MgRh₃Ga₂ in No. 164, (101̄0) facet / ML-DFT (r2SCAN) / electron work function: 4.19 eV
Zr₂RhSn in No. 160 / ML-r2SCAN+rVV10 / plasma frequency: 3.16 eV
P6₂22 TaGe₂(101̄1)/P2/c InTaO₄(010) junction / ML-r2SCAN+rVV10 (remark: this method failed a lab check) / interfacial work of separation: 1.37 J m-2
Na2PbO3 in C2/c / ML-DFT (r2SCAN) / bulk modulus: 79 GPa